According to ML-HSE, Ba3Li3Sc3WO12 (space group I41/amd) has an estimated band gap of 4.1 eV. According to an ML model of a learned potential, a-Te84Si10Sb6 has a density of 5.4 g/cm³.